ML-r2SCAN gives AlCuW2O8 (space group P-1) a formation energy of -2.26 eV per atom.